Surrogate-model predictions

We ran ML-r²SCAN+rVV10 on orthorhombic Rb₂Se₃ (010) covered by cubic scandium monosulfide (100) (remark: this method failed a lab check: work of separation) and found that its work of separation per unit area is 0.52 J m-2.
When cubic Mo₃Ga (111) covered by cubic niobium-germanium (111) is calculated with ML-r²SCAN+rVV10, the work of separation per unit area is 5.19 J m-2.
We ran ML-r²SCAN+rVV10 on the palladium (001)–N-terminated tantalum nitride (112̄1) (ε-TaN structure) interface (remark: this method has passed no lab check, and failed one on pairs that react) and found that its interface separation energy is 3.31 J m-2.
When tetragonal Zr₃Te (110) covered by cubic TiIr₃ (100) is calculated with ML-r²SCAN+rVV10, the work of separation per unit area is 5.97 J m-2.
When hexagonal Ta₂GaC (0001) covered by cubic YbHg (111) is calculated with ML-r²SCAN+rVV10, the work of separation per unit area is 2.59 J m-2.
When Fm-3m Ca(100) on Fm-3m AgCl(100) is calculated with ML-r²SCAN+rVV10 (remark: this method failed a lab check: work of separation), the work of separation per unit area is 1.79 J m-2.
When antifluorite lithium oxide (111) covered by tetragonal Ta₂Ni (110) is calculated with ML-r²SCAN+rVV10 (remark: this method failed a lab check: work of separation), the work of separation per unit area is 1.61 J m-2.
When delafossite PtCoO₂ (011̄2) covered by tetragonal Mo₃B₂ (110) is calculated with ML-r²SCAN+rVV10, the work of separation per unit area is 3.9 J m-2.
When cubic LaPb₃ (110) covered by tetragonal Sr₂Nb₅O₉ (001) is calculated with ML-r²SCAN+rVV10, the work of separation per unit area is 1.33 J m-2.
When P63/mmc RhTe(10-10) on P-4m2 InGaP2(100) [zincblende (110)] is calculated with ML-r²SCAN+rVV10 (remark: this method failed a lab check: work of separation), the work of separation per unit area is 1.32 J m-2.
We ran ML-r²SCAN+rVV10 on Pm-3m CsPbCl3(100) on F-43m AlAs(100) and found that its work of separation per unit area is 1.16 J m-2.
When the vanadium (110)–Ca-terminated calcium titanate (010) (orthorhombic perovskite structure) interface is calculated with ML-r²SCAN+rVV10 (remark: this method failed a lab check: a work of adhesion's change between two substrates), the interface separation energy is 1.7 J m-2.
When rhombohedral NaInS₂ (101̄4) covered by cubic copper tantalum sulfide (100) is calculated with ML-r²SCAN+rVV10, the work of separation per unit area is 0.8 J m-2.
We ran ML-r²SCAN+rVV10 on tetragonal trinickel phosphide (101) covered by rhombohedral antimony (011̄5) and found that its work of separation per unit area is 1.89 J m-2.
We ran ML-r²SCAN+rVV10 on α-Pt₂Si (112) covered by orthorhombic Zr₂Se (010) and found that its work of separation per unit area is 3.13 J m-2.
We ran ML-r²SCAN+rVV10 on marcasite-type copper diselenide (001) covered by hexagonal Pm (0001) and found that its work of separation per unit area is 3.32 J m-2.